{"compound": "hexagonal CuTi10C2S4", "space_group": "P-6m2, hexagonal", "method": "ML-r²SCAN", "G-modulus [GPa]": 91}
{"compound": "monoclinic Ni-In compound Ni2In", "space_group": "C2/m, monoclinic", "system": "(010) slab", "method": "ML-r²SCAN", "workfunction [eV]": 4.41}
{"compound": "hexagonal hafnium magnesium mercury sulfide (Hf4MgHg2S9)", "space_group": "P63mc, hexagonal", "system": "(10-10) slab, from the bulk band edges", "method": "ML-HSE06", "ionization potential [eV]": 5.34}
{"compound": "orthorhombic magnesium fluoride (MgF2)", "space_group": "Pnma, orthorhombic", "system": "fluorine vacancy", "method": "ML-DD-RSH-CAM", "remark": "further charges may be stable", "(+/0) level relative to the valence band maximum [eV]": 8.97}
{"compound": "Fm-3m Pt(100)/C2/m In2Ge2O7(010) contact", "method": "ML-r2SCAN+rVV10 with HSE06 band edges", "remark": "this method failed a lab check", "electron Schottky barrier [eV]": 0.87}
{"compound": "rhombohedral cesium barium vanadium oxide (Cs4BaV6O18)", "space_group": "R3c, rhombohedral", "system": "at 300 K", "method": "ML-r²SCAN", "isotope-pure lattice thermal conductivity (LTC) [W m-1 K-1]": 0.53}
{"compound": "monoclinic lead zinc oxide (Pb3Zn2O8)", "space_group": "C2/m, monoclinic", "method": "ML-r²SCAN", "G-modulus [GPa]": 36.3}
{"compound": "monoclinic gallium sulfide (Ga2S3)", "space_group": "Cc, monoclinic", "system": "magnesium substituting for gallium", "method": "ML-DD-RSH-CAM", "remark": "further charges may be stable", "(0/-) level relative to the valence band maximum [eV]": 0.94}
{"compound": "rhombohedral calcium rhodium oxide (Ca3RhO6)", "space_group": "R-3, rhombohedral", "method": "ML-r²SCAN", "remark": "without LO-TO splitting", "highest optical phonon frequency at Γ [cm⁻¹]": 673}
{"compound": "triclinic zirconium cobalt nickel telluride (ZrCoNi2Te2)", "space_group": "P1, triclinic", "method": "ML-r²SCAN", "Drude plasma energy ħΩ_p [eV]": 1.27}
{"compound": "monoclinic GaYSrGeO6", "space_group": "Pc, monoclinic", "method": "ML-HSE06", "ion-clamped dielectric constant": 3.93}
{"compound": "trigonal strontium calcium oxide (Sr2CaO3)", "space_group": "P-3m1, trigonal", "method": "ML-GW (G0W0 from r2SCAN)", "predicted band gap E_g [eV]": 5.78}